Output of a DFT surrogate for real and hypothetical materials

When the (10-3) face of NbNi5Pt4 (P21, monoclinic) is calculated with an ML model of the study of adsorption in HSE06+D4 (starting from r2SCAN's structures), the energy change on sulfur adsorption using the HSE06 hybrid functional with Grimme's D4 dispersion is -2.49 eV.

We ran ML-r2SCAN on the (321) face of carbon (C) (Im-3m, cubic) and found that its Ead of F using r²SCAN is -0.73 eV.

When the (001) face of CoSc5(AlO3)6 (P-1, triclinic) is calculated with an ML model of the study of adsorption in HSE06+D4 (starting from r2SCAN's structures), the E_ads of NH3 (HSE06+D4) is -1.78 eV.

When the (001) face of CuZnZrO4 (Imma, orthorhombic) is calculated with an ML model of the study of adsorption in HSE06+D4 (starting from r2SCAN's structures), the E_ads of OH (HSE06+D4) is 1.32 eV.

We ran an ML model of the study of adsorption in HSE06 (starting from r2SCAN's structures) on the (021) face of Pu3Ga4Si4 (Cmcm, orthorhombic) and found that its hybrid-DFT (HSE06) adsorption energy for *F is -1.66 eV.

When the (110) face of yttrium ruthenate pyrochlore is calculated with ML-RPBE, the adsorption energy of atomic hydrogen at the GGA-RPBE level is -0.97 eV.

When the (010) surface of VGaSi (Cmcm) is calculated with ML-RPBE, the adsorption energy of atomic hydrogen at the GGA-RPBE level is 0.05 eV.

We ran an ML model of the study of adsorption in HSE06+D4 (starting from r2SCAN's structures) on the (111) face of BaO2·8H2O (C2/c, monoclinic) and found that its energy change on fluorine adsorption using the HSE06 hybrid functional with Grimme's D4 dispersion is 1.03 eV.

When the (310) surface of MoSi12 (Im-3) is calculated with ML-RPBE, the adsorption energy of atomic hydrogen at the GGA-RPBE level is -0.55 eV.

When the (100) face of Nb2RuAu (I4/mmm, tetragonal) is calculated with ML-BEEF-vdW, on RPBE's structures, the ΔE_ads of O* (DFT, BEEF-vdW) is -2.11 eV.

When the (21-30) face of ThPd3Be2 (P6/mmm, hexagonal) is calculated with an ML model of the study of adsorption in HSE06+D4 (starting from r2SCAN's structures), the E_ads of H2O (HSE06+D4) is -1.04 eV.

We ran ML-r2SCAN on the (110) face of Nb5Si4 (P41212, tetragonal) and found that its Ead of H using r²SCAN is -0.94 eV.

When the (111) face of Cr3Pd3C (Fd-3m, cubic) is calculated with ML-r2SCAN, the Ead of N using r²SCAN is -1.45 eV.

When the (001) face of KGe3O6 (Cmcm, orthorhombic) is calculated with ML-RPBE, the adsorption energy of atomic hydrogen at the GGA-RPBE level is 0.39 eV.

When the (11-20) surface of CoNiAlGe2 (P3m1) is calculated with ML-RPBE, the adsorption energy of atomic hydrogen at the GGA-RPBE level is -0.15 eV.

When the (010) face of Zr8C4N3 (C2/m, monoclinic) is calculated with an ML model of the study of adsorption in HSE06 (starting from r2SCAN's structures), the hybrid-DFT (HSE06) adsorption energy for *O is -2.50 eV.

We ran an ML model of the study of adsorption in HSE06+D4 (starting from r2SCAN's structures) on the (100) surface of Ag2MgGeS4 (I-4) and found that its E_ads of OH (HSE06+D4) is 0.28 eV.

When the (12-32) face of NaNbN2 (R3, rhombohedral) is calculated with an ML model of the study of adsorption in HSE06 (starting from r2SCAN's structures), the hybrid-DFT (HSE06) adsorption energy for *H is -1.21 eV.

We ran an ML model of the study of adsorption in HSE06+D4 (starting from r2SCAN's structures) on the (0001) face of LiAl2C2 (P-3m1, trigonal) and found that its energy change on hydrogen adsorption using the HSE06 hybrid functional with Grimme's D4 dispersion is -1.25 eV.

We ran an ML model of the study of adsorption in HSE06+D4 (starting from r2SCAN's structures) on the (0001) face of Sc3Co5Ru3N4 (P-6m2, hexagonal) and found that its energy change on sulfur adsorption using the HSE06 hybrid functional with Grimme's D4 dispersion is -2.52 eV.

When the (02-21) surface of AgPt4Te8 (R3) is calculated with ML-r2SCAN, the Ead of H using r²SCAN is -0.15 eV.

We ran ML-r2SCAN on the (101) face of Li2FeW2O8 (P-1, triclinic) and found that its *CO adsorption energy ΔE from r2SCAN is -0.62 eV.

We ran an ML model of the study of adsorption in HSE06 (starting from r2SCAN's structures) on the (0001) face of CaNi3AgB (P6/mmm, hexagonal) and found that its hybrid-DFT (HSE06) adsorption energy for *H is -0.82 eV.

We ran an ML model of the study of adsorption in HSE06 (starting from r2SCAN's structures) on the (111) face of cubic double perovskite Sr2InSbO6 and found that its adsorption energy E_ads of OH calculated with the HSE06 hybrid functional is 0.37 eV.

We ran ML-r2SCAN on the (102) face of CrTiPd (Amm2, orthorhombic) and found that its Ead of H using r²SCAN is -1.01 eV.

We ran ML-RPBE on the (101) face of AgZr3N4 (I4/mmm, tetragonal) and found that its adsorption energy of atomic nitrogen at the GGA-RPBE level is 0.73 eV.

We ran an ML model of the study of adsorption in HSE06 (starting from r2SCAN's structures) on the (100) face of N6Pd5Ge6 (Amm2, orthorhombic) and found that its adsorption energy E_ads of CO calculated with the HSE06 hybrid functional is -0.75 eV.

We ran ML-r2SCAN on the (133) face of hexavanadium tridecaoxide (V6O13) (Fmmm, orthorhombic) and found that its *OH adsorption energy ΔE from r2SCAN is -0.29 eV.

When the (31-3) face of Y3CuSe2 (C2/m, monoclinic) is calculated with ML-RPBE, the adsorption energy of atomic chlorine at the GGA-RPBE level is -2.43 eV.

We ran ML-RPBE on the (010) face of Y2IrPtAl4 (Cmcm, orthorhombic) and found that its adsorption energy of atomic oxygen at the GGA-RPBE level is -2.36 eV.

When the (13-1) face of GaSiO2N (C2/m, monoclinic) is calculated with ML-RPBE, the adsorption energy of atomic hydrogen at the GGA-RPBE level is 0.22 eV.

We ran ML-r2SCAN on the (010) face of Ag2PbCdTe3S (Cm, monoclinic) and found that its Ead of H using r²SCAN is 0.51 eV.